Estimated by a model fitted to DFT

monoclinic NdB<sub>3</sub>O<sub>6</sub>(10-1) covered by rhombohedral Ni<sub>3</sub>S<sub>2</sub>(10-11) by ML-r2SCAN+rVV10 (remark: this method failed a lab check: work of separation) → work of separation 0.54 J/m²
cubic CuAu<sub>3</sub>(110) covered by cubic CoSi<sub>2</sub>(110) by ML-r2SCAN+rVV10 → work of separation 2.56 J/m²
R-3 BaSnF6(10-10) on P-3m1 Er2O2Se(01-11) by ML-r2SCAN+rVV10 → work of separation 0.61 J/m²
cubic SrF<sub>2</sub>(110) covered by orthorhombic NiFe<sub>2</sub>O<sub>4</sub>(100) [spinel (110)] by ML-r2SCAN+rVV10 → work of separation 1 J/m²